Rough figures, taken from calculations and perturbed at random

[approximate HSE06] diamond cubic Si (space group Fd-3m), nearest-neighbour pair of P at a site normally held by Si and a single Ga atom replacing Si: binding energy with the Fermi level at the valence band's top = 1.26 eV
[approximate HSE06] theta-Al2O3, single Mg atom replacing Al adjacent to the F_O substitutional defect: binding energy (positive if they attract) (F_O(-1) + Mg_Al(-1) → F_O–Mg_Al(-2)) = 0.21 eV